Approximate values from a learned model for real and hypothetical materials

crystal	theory	remark	n at 633 nm
amorphous Si83N10H7 (density 2.235 g/cm³)	ML-r2SCAN with HSE06's shift	a learned potential made the glass; this method failed a lab check	3.93
amorphous Sr45Hf22Si19Ta14 oxide	ML-r2SCAN with HSE06's shift	a learned potential made the glass; this method failed a lab check	1.818
amorphous Al70Ti30 oxide	ML-r2SCAN with HSE06's shift	a learned potential made the glass; this method failed a lab check	1.922
amorphous (Al2O3)0.562(SiO2)0.347(La2O3)0.091	ML-r2SCAN with HSE06's shift	a learned potential made the glass; this method failed a lab check	1.682